Estimates for ideal, clean interfaces

{"formula": "P42/mnm IrO2(101) on I-4 InPS4(100)", "xc": "ML-predicted r²SCAN+rVV10", "remark": "this method failed a lab check: work of separation", "work of separation [J/m²]": 1}
{"formula": "hafnium dihydride (101) on a silver subfluoride (10-10) substrate", "xc": "ML-predicted r²SCAN+rVV10", "work of separation [J/m²]": 2.5}
{"formula": "NdMg₂(111) on a holmium(0001) substrate", "xc": "ML-predicted r²SCAN+rVV10", "work of separation [J/m²]": 2.4}
{"formula": "Zr₉S₂(001) on a Ti₃O(10-10) substrate", "xc": "ML-predicted r²SCAN+rVV10", "work of separation [J/m²]": 3.7}